ML estimates for possibly hypothetical materials.

Calculations on Mg₂Sn₂AsF₁₇ (P1̄) with ML-DFT-r2SCAN yield a modulus of hydrostatic compression of 29 GPa.

With ML-DFT-r2SCAN, we obtain for Hf₂Mg₃TiAlGa₃Cu₂ (P4mm) a modulus of hydrostatic compression of 95 GPa.

With ML-DFT-r2SCAN, we obtain for Ca₄Nb₆O₁₉ (I23) a modulus of hydrostatic compression of 87 GPa.

Calculations on InGaTe₂Pd₉ (P3m1) with ML-DFT-r2SCAN yield a modulus of hydrostatic compression of 122 GPa.

Calculations on Tb₄Bi₂O₉ (P1) with ML-DFT-r2SCAN yield a modulus of hydrostatic compression of 73 GPa.

Calculations on Ca₅Se₇ (P1̄) with ML-r2SCAN+rVV10 yield a modulus of hydrostatic compression of 44 GPa.

With ML-DFT-r2SCAN, we obtain for ZrCu₂Mn₅ (I4/mmm) a modulus of hydrostatic compression of 96 GPa.

With ML-DFT-r2SCAN, we obtain for MgAu₂Al (P4/mmm) a modulus of hydrostatic compression of 111 GPa.

With ML-DFT-r2SCAN, we obtain for Sc₂Au₃Ga₅ (Cmc2₁) a modulus of hydrostatic compression of 106 GPa.

With ML-DFT-r2SCAN, we obtain for YHfZn₂Ru (Im3̄m) a modulus of hydrostatic compression of 117 GPa.

With ML-DFT-r2SCAN, we obtain for ordered MgAl₀.₅In₃.₅ (P4mm) a modulus of hydrostatic compression of 45 GPa.

With ML-DFT-r2SCAN, we obtain for BiGa₂O₅ (Pmc2₁) a modulus of hydrostatic compression of 140 GPa.

Calculations on Al₅Cu₄Ag₂Pt₃S₁₀ (P4/nmm) with ML-DFT-r2SCAN yield a modulus of hydrostatic compression of 99 GPa.

Calculations on Sc3Au (Pnma) with ML-DFT-r2SCAN yield a modulus of hydrostatic compression of 77 GPa.

Calculations on YNiMgGe₂ (I4̄m2) with ML-DFT-r2SCAN yield a modulus of hydrostatic compression of 96 GPa.

With ML-r2SCAN+rVV10, we obtain for Ba₅Sc₄Te₄Se₇ (Imm2) a modulus of hydrostatic compression of 42 GPa.